Surrogate-model predictions

Calculations on K2CaMgBi2 intermetallic in Ibam, no. 72 with ML-r2SCAN+rVV10 yield a hole mass (along c) of 0.91 m_e. Calculations on GaCsPo2 in I4/mcm, no. 140 with ML-r2SCAN+rVV10 yield a hole mass (along c) of 0.88 m_e. Calculations on AgMn2GaSe4 in I-42m with ML-r2SCAN yield a hole mass (along c) of 1.88 m_e. Calculations on the thallium cobalt molybdenum sulfide Tl2CoMoS4 in Fddd, no. 70 with ML-r2SCAN+rVV10 yield a hole mass (along c) of 5.4 m_e.